1. C14H24Cl2F4O10 in P-1: ML-r²SCAN+rVV10 shifted to the HSE06 gap photon energy at which the direct absorption coefficient reaches 10 μm⁻¹ 7.8 eV